Neural-network predictions for materials that may not exist.

compound & symmetry & theory & density [g/cm³] \\
\hline
K-Au-Sn compound K$_3$Au$_5$Sn & Immm, #71 & ML-r2SCAN & 8.40 \\